Estimates, from a fitted model

The reference value for the ML-estimated bulk modulus K of Er₄Al₃Tc₂Pd₃ is 131 GPa.
The reference value for the ML-estimated bulk modulus K of PdCoO1.94Te0.06 is 247 GPa.
The reference value for the ML-estimated bulk modulus K of Ta2PdO6 is 222 GPa.
The reference value for the ML-estimated bulk modulus K of hexagonal BMoFe [P6₃/mmc] is 283 GPa.
The reference value for the ML-estimated bulk modulus K of CeFeIn₅ is 74 GPa.
The reference value for the ML-estimated bulk modulus K of Er₂CaAl₂O₇ is 186 GPa.
The reference value for the ML-estimated bulk modulus K of ScNi₀.₉₉Rh₀.₀₁Ge is 124 GPa.
The reference value for the ML-estimated bulk modulus K of MoPd₇ is 214 GPa.
The reference value for the ML-estimated bulk modulus K of Cu0.43As0.57 is 80 GPa.
The reference value for the ML-estimated bulk modulus K of KH₂ClO₅ is 21.2 GPa.